A fitted model's guesses for possibly hypothetical materials (not first-principles results):

- amorphous Ir40Te39Ti13Al8 oxide: ML-r²SCAN (remark: a learned potential made the glass) static dielectric constant 17
- monolayer GaS/Sn (101): ML-r2SCAN+rVV10 with HSE06 band edges (remark: this method failed a lab check) electron barrier 0.6 eV